A fitted model's guesses

Calculations on HgGeSe (space group Pmn21) with ML-r2SCAN (remark: without LO-TO splitting) yield an ω_max(Γ) of 222 cm^-1.